Neural-network predictions (not simulated directly)

ML-r2SCAN gives TbNiGa (P2) a CIE L* of 78.3. ML-r2SCAN predicts that SbCePd2 (P4/mmm) has a CIE L* of 73.8. ML-r2SCAN predicts that La2Ni4SnSb3 (P-4m2) has a CIE L* of 73.4. ML-r2SCAN gives V4CuGe4As2O2 (Pmma) a CIE L* of 75.6. ML-r2SCAN gives MgInGa6Sn8O (Pmmm) a CIE L* of 89.8. ML-r2SCAN predicts that ScRuAl5 (Fmm2) has a CIE L* of 78.0. ML-r2SCAN gives BaCa4Mg5 (P4/mmm) a CIE L* of 81.6. ML-r2SCAN predicts that Nb2Co9Al (P4/mmm) has a CIE L* of 82.9. ML-r2SCAN gives Y4Ho2Ge3BPt9 (R-3m) a CIE L* of 76.2. ML-r2SCAN predicts that Zr3Ag2In4 (C2/m) has a CIE L* of 74.0. ML-r2SCAN gives W3SnN (Pm-3m) a CIE L* of 80.4. ML-r2SCAN predicts that SrGa4Sn8 (I4/m) has a CIE L* of 90.0. ML-r2SCAN predicts that LaCo2As3 (Cmcm) has a CIE L* of 75.1. ML-r2SCAN predicts that trinickel aluminide (Ni3Al) (P2/m) has a CIE L* of 83.6. ML-r2SCAN gives GaNbB4 (P6/mmm) a CIE L* of 79.0. ML-r2SCAN gives YbZrNi2As2 (P63/mmc) a CIE L* of 71.5. ML-r2SCAN gives MgPdPt4As (P4/mmm) a CIE L* of 83.6. ML-r2SCAN predicts that Y2Ni7GaAs3 (I-4m2) has a CIE L* of 77.0. ML-r2SCAN predicts that Sc3HfTi4N8 (R-3m) has a CIE L* of 64.8. ML-r2SCAN gives Pd3Zn12Pt (P4/mmm) a CIE L* of 84.2. ML-r2SCAN gives Cu2MnAlSe4 (I-42m) a CIE L* of 45.9. ML-r2SCAN predicts that Hf3Ta10Al2CuC7 (Fd-3m) has a CIE L* of 76.3. ML-r2SCAN predicts that Y5SiS4 (I4/m) has a CIE L* of 54.7. ML-r2SCAN gives GeGa5Al4 (C2/m) a CIE L* of 93.3. ML-r2SCAN predicts that ScTiCo4GaAl (P4/mmm) has a CIE L* of 75.9. ML-r2SCAN predicts that In2Ga2SiSnGe2 (Pmm2) has a CIE L* of 80.7. ML-r2SCAN predicts that Y3Al33GaNi2Pt3 (C2/m) has a CIE L* of 86.2. ML-r2SCAN gives Y5Bi4Al4 (I4/m) a CIE L* of 75.4. ML-r2SCAN predicts that Mg2AlZnIrPt (R-3m) has a CIE L* of 80.8. ML-r2SCAN predicts that Y2CuAg4Al5 (Amm2) has a CIE L* of 79.9. ML-r2SCAN predicts that TiNbIr2 (Fm-3m) has a CIE L* of 78.1. ML-r2SCAN gives CePtNi4 (F-43m) a CIE L* of 82.7.